Estimates, from a fitted model

Columns: ML-estimated forbidden gap [electronvolts]; ML-estimated heat of formation [eV/atom]; ML-estimated bulk modulus [GPa]
magnesium zinc copper oxide (MgZn$_{6.65}$Cu$_{0.35}$O$_{8}$) = 3.16 -1.92 139
iron lead oxide (Fe$_{1.9}$Pb$_{0.1}$O$_{3}$) = 2.11 -1.67 197
cadmium gallium bismuth telluride (CdGaBiTe) = 0.31 -0.25 46.5
MoSe$_{0.97}$Te$_{1.03}$ = 1.15 -0.52 46.3
Tl$_{7}$(SnS$_{3}$)$_{5}$ = 1.81 -0.46 21.9
Hg3SbSe4Br = 2.02 -0.33 26.5
Sr$_{3}$B$_{0.63}$As$_{1.37}$O$_{2.76}$ = 2.10 -2.45 53
AgGa0.91In0.09Se2 = 1.72 -0.51 52
NaAgC$_{2}$O$_{2}$N$_{2}$ = 3.92 -0.56 20.5
Cs$_{0.6}$K$_{0.4}$YHgSe$_{3}$ = 2.43 -1.39 30.4
Mn$_{0.58}$Zn$_{0.42}$SiN$_{2}$ = 3.71 -1.02 196
LaSeCl = 2.59 -2.50 62
FeO8RbW2 = 2.52 -2.12 38.3
CaYHf4N7 = 2.18 -1.86 187
BaY$_{1.94}$Yb$_{0.06}$NiO$_{5}$ = 2.30 -3.10 133
holmium samarium gallium oxide (Ho$_{0.8}$Sm$_{0.2}$GaO$_{3}$) = 5.16 -3.12 187
GaMnAs$_{2}$Cl$_{4}$ = 2.77 -1.00 18.1
MgBi$_{2}$O$_{4.8}$F$_{1.2}$ = 2.34 -1.72 107
potassium copper manganese sulfide (KCu$_{2}$MnS$_{4}$) = 1.18 -0.68 40.3
AgSbSeS = 1.39 -0.23 33.5
Ca$_{2}$MgTi$_{2}$MoN$_{6}$ = 1.45 -1.38 151
Yb$_{2}$FeBO$_{6}$ = 2.79 -3.00 176
Na$_{1.8}$Li$_{0.2}$In$_{2}$SiSe$_{6}$ = 2.63 -0.86 23.5
praseodymium chromium manganese oxide (PrCr$_{0.2}$Mn$_{0.8}$O$_{3}$) = 1.23 -2.99 150
Mg$_{3}$Sb$_{1.82}$Bi$_{0.18}$ = 0.59 -0.48 40.0
LaBi$_{2}$BrO$_{4}$ = 2.22 -2.10 69
NB$_{3}$ = 3.00 -0.51 181
Ba$_{2}$IrWO$_{5}$F$_{4}$ = 1.64 -2.74 66
C$_{0.6}$Si$_{0.4}$I$_{4}$ = 2.39 0.12 8.4
Ga$_{0.62}$Ag$_{0.65}$Sn$_{0.3773}$Ge$_{0.0077}$S$_{2}$ = 2.30 -0.60 39.4
Er0.67Ca0.33MnO3 = 1.49 -2.91 178
SrS0.4Se2.6 = 1.78 -1.17 36.9